Pd2ZrGa (Fm-3m) | ML-r²SCAN | C_abs/V of a small sphere in water (400–700 nm) 14.4 μm²/μm³
RaMgO2 (Pnma) | ML-r²SCAN | frequency of the strongest IR mode 385 1/cm
Na3BiO3 (I-43m) | ML-r²SCAN | IR intensity of the most intense mode 1107 km/mol
PbV3O9 (Cc) | ML-r2SCAN+U and HSE06 | refractive index anisotropy (Δn) 0.127
Gd2H4Se (R-3m) | ML-r2SCAN+rVV10 | V/N 13.0 A^3/atom
BaAgRuGeSe4 (C2) | ML-r2SCAN+rVV10 | elastic tensor component C66 21.0 GPa
YSc2Si2I (Cmmm) | ML-r²SCAN | E 90 GPa
Bi2AmO4I (P4/mmm) | ML-r²SCAN | hole DOS effective mass 10.6 m_0
NaLuZn2F8 (I422), at 300 K | ML-r²SCAN | median τph (heat carriers) 6.3 ps
Na3Sb2IrO9 (Pm-3m) | ML-r2SCAN+U | predicted band-gap energy (incl. SOC) 0.01 eV
C13H15Np3Ga2 (P-1) | ML-r²SCAN | r2SCAN Eg w/o SOC 1.04 eV
Mg2Tl2S5 (P-3m1) | ML-r2SCAN+rVV10 and r2SCAN | effective LO phonon energy ħω_LO 31.7 meV
YHfTiSi2 (Imm2) | ML-r²SCAN | V/N 19.1 A^3/atom
K3SbS4 (P-42_1c) | ML-r²SCAN | frequency of the highest phonon mode 378 1/cm
CdSnO3 (Pmma) | ML-r²SCAN | frequency of the strongest IR mode 372 1/cm
Hf5Cr2Si3C2 (Amm2) | ML-r²SCAN | real permittivity ε′ at 633 nm 6.2
Pd5Bi6 (Immm) | ML-r²SCAN | imaginary part of the interband dielectric function at 2 eV 17.8
ordered Cs0.5Na0.5GdS2 (P-6m2) | ML-r2SCAN+rVV10 shifted to the HSE06 gap | long-wavelength Δn 0.076
CaSnMoO5 (C2/c) | ML-r2SCAN+rVV10 | cohesive energy (E_coh) 5.58 eV per atom
TbFeIn (P-62m) | ML-r²SCAN | imaginary part of the interband dielectric function at 3 eV 12.3
CaSc2In12Ni13 (R3m) | ML-r²SCAN | resistivity–mean free path product along the best axis 13.1 ×10⁻¹⁶ Ω m²
KTcO2H4 (P-42_1m) | ML-r2SCAN+rVV10 | me* in the ab plane 4.5 m_0
Pd4Au3Sn (I4/mmm) | ML-r²SCAN | density of states at the Fermi level with spin-orbit coupling 0.326 per eV per atom
Sb17CrIr6O36 (P1) | ML-r²SCAN | net magnetic moment μ 0.014 μB per atom